This document contains no calculations or measurements, only machine-learned estimates of what each named method would give. Some random noise has been added.

Within surrogate r2SCAN+rVV10, the film-substrate work of separation (including relaxation, with the impurity remaining on the surface where it is more stable) for Sb(0001) deposited over 0.89 ML of Mn on LaOBr(001) (matlockite structure) (remark: this method failed a lab check: a work of adhesion's change between two substrates) comes to about 0.4 J/m².
The short answer is that the surrogate HSE06 binding energy (energy released when two neutral defects form a neutral pair) for a complex of Fe substituting for Ga and the Se-on-O substitution at nearest-neighbour separation in InGaZnO4 is 0.2 eV.
The surrogate r2SCAN value of the segregation energy for interstitial Cu sitting between the amorphous Ga0.9Al0.1O1.5 film and the Si(001) surface (remark: an idealized interface; a learned potential made the glass) is 0.2 eV.
Here the relaxed separation work (lower of the values for leaving the impurity on the film or on the substrate) for a layer of Cu(111) on a substrate of K2NiF4-type Sr2TiO4(001) with N at 12.0 atoms per nm² sandwiched between them (remark: not checked against measurements) is given by surrogate r2SCAN as 0.0 J/m².
Method: surrogate HSE06; property: pair stabilization energy (energy saved by combining two neutral defects into a neutral complex); structure: bixbyite Y2O3 with the C interstitial sitting right next to one Sr atom in place of a host Y atom; value: 2.5 eV.
In the case of Ga occupying one Si site at the plane of contact between Yb (fcc) and SiGe(110) (remark: an idealized interface), the dopant segregation energy (best interface site relative to the semiconductor interior, negative if the interface is preferred) from surrogate r2SCAN is -1.0 eV.
For substitutional Pd on the Zn site and H at an interstitial site in adjacent positions in the ZnSe (F-43m) lattice, the binding energy (drop in energy from two distant neutral defects to one neutral pair) at the surrogate HSE06 level of theory is 1.9 eV.
Within the surrogate r2SCAN approximation, the relaxed film-substrate work of separation for a layer of RuAl(110) on a substrate of RuB2(210) (ruthenium diboride structure) with N at a coverage of 0.83 ML sandwiched between them (remark: not checked against measurements) takes the value 1.8 J/m².
The entry for F on the Si sublattice directly beside Nb substituting for Si in SiGe records the surrogate HSE06 neutral binding energy (referenced to the two isolated neutral defects, positive if pairing is favoured) as 1.63 eV.
The surrogate r2SCAN prediction for the bulk-to-interface segregation energy of the K/Si(001) heterointerface hosting one Mn atom in an interstitial position (remark: an idealized interface) is about -1.3 eV.
At the surrogate r2SCAN level, the relaxed separation energy per unit area for Cr(110) on N-ended ε-TaN-type TaN(11-21) with a sheet density of 1.3e15 N atoms per cm² where the two meet (remark: not checked against measurements) is about 1.8 J/m2.
The surrogate HSE06 number for the pairwise binding energy of the Ge monovacancy as a nearest neighbour of the Mg_Ge substitutional defect in SiGe, ordered as zinc blende (the real alloy is random) (remark: all defects neutral) is 2.61 eV.
The surrogate r2SCAN+rVV10 result for the relaxed separation work (lower of the values for leaving the impurity on the film or on the substrate) of the Rh(111)/X1 oxyorthosilicate-type La2SiO5(100) stack with H at a dose of 2.9e14 cm^-2 between the layers (remark: this method failed a lab check: a work of adhesion's change between two substrates) is about 1.1 J/m².
When the Ni(001)/CaF2(111) (fluorite structure) stack with O at a dose of 7.9e14 cm^-2 between the layers (remark: not checked against measurements) is treated with surrogate r2SCAN, the separation energy per unit area (after relaxation, impurity kept on the side that minimizes the energy) is 0.3 J/m².
